Within ML-r2SCAN+rVV10 with HSE06 band edges, orthorhombic BiGaO3(100) on cubic Si(111) is found to have a valence band lineup (BiGaO3 measured from Si) of -1.94 eV.
Within ML-r2SCAN+rVV10 with HSE06 band edges, P21/c Ba3P14(010) on P-3m1 Mg3Nb6O11(0001) is found to have a valence band lineup (Ba3P14 measured from Mg3Nb6O11) of -1.22 eV.
cubic BeTe(110) on tetragonal Ca2ZnN2(001) was studied in ML-r2SCAN+rVV10 with HSE06 band edges, where its valence band lineup (BeTe measured from Ca2ZnN2) equals -1.68 eV.
Within ML-r2SCAN+rVV10 with HSE06 band edges, trigonal CaSb2O6(10-12) on rhombohedral GeSb2Te4(0001) is found to have a valence band lineup (CaSb2O6 measured from GeSb2Te4) of -3.59 eV.
F-43m ZnSe(110) on P-3m1 Nd2O2Se(0001) was studied in ML-r2SCAN+rVV10 with HSE06 band edges (remark: 4f levels left out), where its valence band lineup (ZnSe measured from Nd2O2Se) equals -0.13 eV.
orthorhombic LaGaO3(001) on InSe(0001) [P63/mmc] was studied in ML-r2SCAN+rVV10 with HSE06 band edges, where its valence band lineup (LaGaO3 measured from InSe) equals -1.49 eV.
P63mc GaN(11-20) on P42/ncm AuBr(001) was studied in ML-r2SCAN+rVV10 with HSE06 band edges, where its valence band lineup (GaN measured from AuBr) equals -0.32 eV.
cubic Ca4Al6O13(100) on tetragonal KInTe2(110) was studied in ML-r2SCAN+rVV10 with HSE06 band edges, where its valence band lineup (Ca4Al6O13 measured from KInTe2) equals -2.63 eV.
Within ML-r2SCAN+rVV10 with HSE06 band edges, cubic GeTe(100) on cubic TiCoSb(100), fit 2 is found to have a valence band lineup (GeTe measured from TiCoSb) of 0.94 eV.
P3121 Te(10-10) on Pbca PdSe2(001) was studied in ML-r2SCAN+rVV10 with HSE06 band edges, where its valence band lineup (Te measured from PdSe2) equals 0.26 eV.
Within ML-r2SCAN+rVV10 with HSE06 band edges, rhombohedral YOF(0001) on tetragonal CuInS2(103) is found to have a valence band lineup (YOF measured from CuInS2) of -2.30 eV.
tetragonal InGaAs2(001) [zincblende (100)] on hexagonal BN(0001) was studied in ML-r2SCAN+rVV10 with HSE06 band edges, where its valence band lineup (InGaAs2 measured from BN) equals 2.44 eV.
Within ML-r2SCAN+rVV10 with HSE06 band edges, monoclinic AlNbO4(001) on tetragonal Cu2HgSiTe4(103) is found to have a valence band lineup (AlNbO4 measured from Cu2HgSiTe4) of -3.92 eV.
P63/mmc BaAgSb(10-10) on Pmn21 AgCu2PS4(010) was studied in ML-r2SCAN+rVV10 with HSE06 band edges, where its valence band lineup (BaAgSb measured from AgCu2PS4) equals 1.97 eV.
Within ML-r2SCAN+rVV10 with HSE06 band edges, cubic LiBr(100) on cubic InAs(100) is found to have a valence band lineup (LiBr measured from InAs) of -2.72 eV.
tetragonal SnF4(001) on cubic CaSe(100) was studied in ML-r2SCAN+rVV10 with HSE06 band edges, where its valence band lineup (SnF4 measured from CaSe) equals -5.47 eV.